Machine-learning estimates, not calculations

| Crystal | Functional | Remark | Result |
|---|---|---|---|
| Na$_4$OI$_2$(001) (I4/mmm) on top of Ca$_2$Ta$_2$O$_7$(100) (Fd-3m) | estimated r2SCAN+rVV10 | - | work of interfacial separation 0.5 J/m^2 |
| NbP(103) (I4$_1$md) on top of In(101) (I4/mmm) | estimated r2SCAN+rVV10 | - | work of interfacial separation 1.4 J/m^2 |
| AuSn(10-10) (P6$_3$/mmc) on top of Cr$_3$C(010) (Pnma) | estimated r2SCAN+rVV10 | - | work of interfacial separation 3.4 J/m^2 |
| TbMg(111) (Pm-3m) on top of Mg$_2$Sn(111) (Fm-3m) | estimated r2SCAN+rVV10 | this method failed a lab check: work of separation | work of interfacial separation 1.5 J/m^2 |
| YPt$_2$(110) (Fd-3m) on top of CuAu$_3$(110) (Pm-3m) | estimated r2SCAN+rVV10 | - | work of interfacial separation 3.3 J/m^2 |
| Au$_2$O$_3$(110) (Fdd2) on top of ZnAs$_2$(100) (P2$_1$/c) | estimated r2SCAN+rVV10 | - | work of interfacial separation 2.7 J/m^2 |
| P4/nmm SrHBr(001) on C2/m Ga2O3(100) | estimated r2SCAN+rVV10 | - | work of interfacial separation 0.3 J/m^2 |
| LiGa(100) (Fd-3m) on top of TiO$_2$(101) (P4$_2$/mnm) | estimated r2SCAN+rVV10 | this method failed a lab check: work of separation | work of interfacial separation 1.5 J/m^2 |
| VIr$_3$(110) (Pm-3m) on top of KH(100) (Fm-3m) | estimated r2SCAN+rVV10 | this method failed a lab check: work of separation | work of interfacial separation 1.5 J/m^2 |
| P63/mmc Ti(10-11) on Pnma TiB(101) | estimated r2SCAN+rVV10 | - | work of interfacial separation 5.5 J/m^2 |
| NbO(100) (Pm-3m) on top of TaMoN(001) (P4/nmm) | estimated r2SCAN+rVV10 | - | work of interfacial separation 4.1 J/m^2 |
| P63/mcm Ti5Si3(0001) on I41/amd Sn(101) | estimated r2SCAN+rVV10 | - | work of interfacial separation 2.5 J/m^2 |
| Pt$_2$B(10-10) (P6$_3$/mmc) on top of TmTl(111) (Pm-3m) | estimated r2SCAN+rVV10 | - | work of interfacial separation 3.2 J/m^2 |
| LaZn(100) (Pm-3m) on top of CsS(010) (Immm) | estimated r2SCAN+rVV10 | this method failed a lab check: work of separation | work of interfacial separation 1.5 J/m^2 |
| Pm-3m NbO(100) on P4/mmm FeNi(101) | estimated r2SCAN+rVV10 | - | work of interfacial separation 3.9 J/m^2 |
| rock salt-structured NbN(110)–Fe(110) interface | estimated r2SCAN+rVV10 | this method has passed no lab check, and failed one on pairs that react | work of separation (WoS) 4 J/m^2 |
| TaNi$_2$(110) (I4/mmm) on top of Ti$_3$SiC$_2$(0001) (P6$_3$/mmc) | estimated r2SCAN+rVV10 | - | work of interfacial separation 4.6 J/m^2 |
| ScRh$_3$(100) (Pm-3m) on top of MnAl(001) (P4/mmm) | estimated r2SCAN+rVV10 | - | work of interfacial separation 5.7 J/m^2 |
| ZnSiN$_2$(010) (Pna2$_1$) on top of BiVO$_4$(010) (C2/c) | estimated r2SCAN+rVV10 | - | work of interfacial separation 2.1 J/m^2 |
| MoO$_2$(101) (P4$_2$/mnm) on top of TiSb$_2$(112) (I4/mcm) | estimated r2SCAN+rVV10 | - | work of interfacial separation 2.1 J/m^2 |
| R-3m MoB2(01-12) on Fm-3m NbN(100) | estimated r2SCAN+rVV10 | - | work of interfacial separation 2.9 J/m^2 |
| ZnSiN$_2$(100) (Pna2$_1$) on top of BiVO$_4$(001) (Pbcn) | estimated r2SCAN+rVV10 | - | work of interfacial separation 2.2 J/m^2 |
| TaSb$_2$(20-1) (C2/m) on top of HfSi(001) (Pnma) | estimated r2SCAN+rVV10 | - | work of interfacial separation 1.6 J/m^2 |
| Al3Sc(111) on B-ended MgB2(10−14) (aluminium diboride structure) | estimated r2SCAN+rVV10 | this method has passed no lab check, and failed one on pairs that react | work of separation (WoS) 1.9 J/m^2 |
| Cmcm HfGe2(010) on Fd-3m LaRu2(110) | estimated r2SCAN+rVV10 | - | work of interfacial separation 3.8 J/m^2 |
| Fm-3m LiBr(100) on F-43m ScNiSb(100) | estimated r2SCAN+rVV10 | - | work of interfacial separation 0.6 J/m^2 |
| Pnnm RuP2(101) on Fd-3m ZnGa2O4(100) | estimated r2SCAN+rVV10 | - | work of interfacial separation 2.2 J/m^2 |
| Ag(100) (Fm-3m) on top of ThP(100) (Fm-3m) | estimated r2SCAN+rVV10 | - | work of interfacial separation 1.7 J/m^2 |
| fluorite-structured ThO$_2$(111)–Sc(0001) interface | estimated r2SCAN+rVV10 | this method failed a lab check: a work of adhesion's change between two substrates | work of separation (WoS) 1.5 J/m^2 |
| YPt$_3$(100) (Pm-3m) on top of ThN(100) (Fm-3m) | estimated r2SCAN+rVV10 | - | work of interfacial separation 3.7 J/m^2 |
| TaB(010) (Cmcm) on top of Co$_2$Si(001) (Pnma) | estimated r2SCAN+rVV10 | - | work of interfacial separation 5.1 J/m^2 |
| YbIn(100) (Pm-3m) on top of ZrN(100) (Fm-3m) | estimated r2SCAN+rVV10 | - | work of interfacial separation 1.7 J/m^2 |